Machine-learning estimates, not calculations

The Fe-vacancy pair (FeAl–VAl) in rhombohedral perovskite LaAlO₃ was studied in ML-HSE, where its binding energy of the complex (energy released on pairing) for Fe_Al[+] + Vac_Al[2+] → (Fe_Al-Vac_Al)[3+] equals -0.01 eV. Be on Zr's site next to Ge on Zr's site in HfZrO4 [Pc] (an ordered alloy) was studied in ML-predicted HSE, where its binding energy of the complex (energy released on pairing) for Be_Zr[+] + Ge_Zr[0] → (Be_Zr-Ge_Zr)[+] equals 0.82 eV.